Q: What does ML-DFT (r2SCAN) give for orthorhombic Ag1 Al1 S4 Zn2 (Pmn2₁)?
A: The enthalpy of formation is -0.9 eV per atom.

Task: estimate the ML-DFT (r2SCAN) result for the (110) face of cubic Cu9 S12 Sc4 Se6 Ta3 (F-43m).
Answer: γ_surf 0.6 J m-2